Properties predicted by machine learning for materials that may not exist.

[ML-r2SCAN+rVV10 and r2SCAN] Au₂S₃SeSnSr (space group No. 1): highest thickness-shear piezoelectric coupling K² = 9.7 %
[ML-DFT-r2SCAN] Ca₂CeO₂₀Si₈ (space group No. 97): highest thickness-shear piezoelectric coupling K² = 0.0 %
[ML-DFT-r2SCAN] ILi₄O₁₂P₃Sr₃ (space group No. 218): highest thickness-shear piezoelectric coupling K² = 1.8 %
[ML-DFT-r2SCAN] Er3CuSnS7 (space group P63): highest thickness-shear piezoelectric coupling K² = 4.4 %